# Approximate values from a learned model for known or invented materials

[ML-DFT-r2SCAN] RhBi on AlGaAs2(001): interface energy per unit area = 0.6 J/m2